A fitted model's guesses for known or invented materials (not calculations):

formula & symmetry & theory & result \\
\hline
TiGe2O4 & P42/mbc & ML-r²SCAN, quasi-harmonic to first order & mean linear thermal expansion at 300 K by r2SCAN 12.0 10⁻⁶/K \\
cubic indium iron oxide In$_4$Fe$_2$O$_9$ & Ia$\bar{3}$, no. 206 & ML-r²SCAN+U & mean linear thermal expansion at 300 K 6.7 ppm/K \\
orthorhombic La-Al-Ga-Fe compound La$_5$Al$_{12}$Ga$_8$Fe$_5$ & Pmma, no. 51 & ML-r²SCAN & mean linear thermal expansion at 300 K 12.8 ppm/K \\
rhombohedral Rb$_5$BaMo$_2$ClO$_9$ & R$\bar{3}$m, no. 166 & ML-r²SCAN, quasi-harmonic to first order & mean linear thermal expansion at 300 K by r2SCAN 24.4 10⁻⁶/K \\
hexagonal Fe-V compound FeV$_2$ & P6/mmm, no. 191 & ML-r²SCAN, quasi-harmonic to first order & mean linear thermal expansion at 300 K by r2SCAN 8.6 10⁻⁶/K \\
monoclinic SiYN & P2$_1$/m, no. 11 & ML-r²SCAN, quasi-harmonic to first order & mean linear thermal expansion at 300 K by r2SCAN 7.5 10⁻⁶/K \\
monoclinic LaVOS$_2$ & C2/m, no. 12 & ML-r²SCAN, quasi-harmonic to first order & mean linear thermal expansion at 300 K by r2SCAN 10.2 10⁻⁶/K \\
rhombohedral calcium nickel silicide CaNi$_6$Si$_4$ & R$\bar{3}$m, no. 166 & ML-r²SCAN, quasi-harmonic to first order & mean linear thermal expansion at 300 K by r2SCAN 13.0 10⁻⁶/K \\